TiTaF₇ (I2₁3)
functional: ML-r2SCAN+U
remark: without LO-TO splitting
highest optical phonon frequency at Γ: 682 cm^-1